Estimates, from a fitted model

compound | ML-estimated band gap [eV]
Sn2CuIn2Se6S2 is 1.2
Cu1.08Ni0.92O is 1.4
FeZnLiO3 is 2.2
Rb2CdGe6Bi2Te14 is 0.77
Sr3Cd5Hg7Te12S3 is 1.0
Cr2Ag2O3S is 1.7
CsPSe2 is 2.1
PdHg3N2Cl4 is 2.1
Sb0.36Bi0.64SeI is 1.4
Sr3Al2Br1.4Cl0.6O5 is 5.5
Ti3MgCs2Se8 is 0.76
Eu7H12Br2 is 1.8
HgBr0.7I0.3 is 2.5
Cs2AgBi0.2Sb0.8Br6 is 2.1
Li0.7Zn0.15Co0.85O2 is 1.1
MgLi2Te2O8 is 4.1